Task: estimate the ML-r2SCAN+rVV10 result for amorphous Ga10Ge38Se12Te40 (remark: a learned potential made the glass).
Answer: formation energy -0.07 eV per atom